Estimated by a model fitted to DFT

Task: estimate the ML-predicted r2SCAN+rVV10 result for Pm-3m Ni3Si(100) on Fm-3m Rh2P(111).
Answer: separation work 3.63 J/m²

Task: estimate the ML-predicted r2SCAN+rVV10 result for Fm-3m Ca(110) on Pm-3m MgAg(110).
Answer: separation work 1.35 J/m²

Q: What does ML-predicted r2SCAN+rVV10 give for Rh(110) [Fm3̄m] grown on CuI(110) [F4̄3m] (remark: this method failed a lab check: work of separation)?
A: The separation work is 1.73 J/m².

Task: estimate the ML-predicted r2SCAN+rVV10 result for MgBe₂N₂(0001) [P3̄m1] grown on BaF₂(111) [Fm3̄m].
Answer: separation work 0.47 J/m²

Task: estimate the ML-predicted r2SCAN+rVV10 result for Cd(101̄0) [P6₃/mmc] grown on CaCd₂As₂(0001) [P3̄m1] (remark: this method failed a lab check: work of separation).
Answer: separation work 0.83 J/m²

Task: estimate the ML-predicted r2SCAN+rVV10 result for Pm-3m Rb3AuO(100) on Fm-3m LaN(100).
Answer: separation work 0.56 J/m²

Task: estimate the ML-predicted r2SCAN+rVV10 result for Pm-3m ScAl3(110) on I41/amd Sn(100).
Answer: separation work 1.85 J/m²

Task: estimate the ML-predicted r2SCAN+rVV10 result for Imma BaAg2(011) on Fm-3m Au(111).
Answer: separation work 1.78 J/m²

Task: estimate the ML-predicted r2SCAN+rVV10 result for Pm-3m HoHg(100) on P21/m HfS3(001) (remark: this method failed a lab check: work of separation).
Answer: separation work 2.72 J/m²

Task: estimate the ML-predicted r2SCAN+rVV10 result for Ir(111) [Fm3̄m] grown on SiO₂(011̄1) [P3₂21] (remark: this method failed a lab check: work of separation).
Answer: separation work 1.82 J/m²

Q: What does ML-predicted r2SCAN+rVV10 give for LaRh₂(111) [Fd3̄m] grown on TiSb₂(112) [I4/mcm]?
A: The separation work is 3.02 J/m².

Task: estimate the ML-predicted r2SCAN+rVV10 result for Zr₂Si(101) [I4/mcm] grown on Sr₂PdO₃(001) [Immm] (remark: this method failed a lab check: work of separation).
Answer: separation work 1.67 J/m²